These calculated values have been blurred a little, so none is exact

* wurtzite AlN [P63mc], Be_Al-C_N pair: approximate HSE06 binding energy (attraction positive) for Be_Al(-1) + C_N(0) → Be_Al–C_N(-1) 0.42 eV
* Hf0.5Zr0.5O2 in hafnia's polar orthorhombic form, with Hf and Zr in alternate (001) planes, complex of a Ga_Hf substitution and nitrogen at an oxygen site: approximate HSE06 binding energy of the pair in charge state +3 2.68 eV